Surrogate-model predictions

{"formula": "monoclinic zirconium oxide", "case": "Ba–Cl complex (Ba_{Zr}–Cl_{O})", "xc": "ML-estimated HSE06", "binding energy (positive if they attract) (Ba_Zr(-2) + Cl_O(0) → Ba_Zr–Cl_O(-2)) [eV]": 0.89}
{"formula": "orthorhombic disilicon dinitride oxide", "sg": "Cmc21", "case": "I on the O site complexed with interstitial vanadium", "xc": "ML-predicted HSE06", "remark": "shallow levels aren't counted", "transition level above valence band (+4/+3) [eV]": 0.18}
{"formula": "rhombohedral LaAlO3", "sg": "R-3c", "case": "Mo on La's site next to a vacancy of La", "xc": "ML-predicted HSE06", "remark": "shallow levels aren't counted", "transition level above valence band (+1/0) [eV]": 0.46}
{"formula": "ferroelectric orthorhombic hafnium dioxide", "case": "Ti on the Hf site complexed with interstitial vanadium", "xc": "ML-predicted HSE06", "remark": "shallow levels aren't counted", "transition level above valence band (0/-1) [eV]": 4.37}
{"formula": "indium(III) phosphide", "case": "Mg–C complex (Mg_{In}–C_{i})", "xc": "ML-HSE06", "binding energy (positive if they attract) (between neutral defects) [eV]": 1.46}
{"formula": "cubic boron nitride", "case": "S–Sc complex (S_{N}–Sc_{B})", "xc": "ML-predicted HSE06", "binding energy (positive if they attract) (S_N(+1) + Sc_B(0) → S_N–Sc_B(+1)) [eV]": -0.4}
{"formula": "hexagonal La2O3", "sg": "P-3m1", "case": "Re on La's site next to Ta on La's site", "xc": "ML-HSE06", "binding energy (positive if they attract) (Re_La(-1) + Ta_La(0) → Re_La–Ta_La(-1)) [eV]": 1.04}
{"formula": "tetragonal strontium titanium oxide", "case": "C–Hf complex (C_{Ti}–Hf_{Sr})", "xc": "estimated HSE06", "remark": "shallow levels aren't counted", "transition level above valence band (+3/+2) [eV]": 0.41}